Estimates, from a fitted model

ML-estimated melting temperature [K]:
B11Ru2 is 2082
Ag3AsO3 is 834
SeCo2Sn is 1231
RbNa2 intermetallic is 379
MnGe(OH)6 is 745
Gd2Fe39S7 is 1511
Be2CaAs2S8 is 997
HfHo2H2S4 is 1796